Values estimated by a neural network for known or invented materials (not first-principles results).

ML-r²SCAN+rVV10 predicts that Cs6UO6 (space group R-3) has a hole mass of 4 m_e. ML-r²SCAN+rVV10 with HSE06 band edges gives the ZrTe2(0001) [P-3m1]/PoO2(110) [Fm-3m] interface (remark: this method failed a lab check) an electron barrier of 1.2 eV.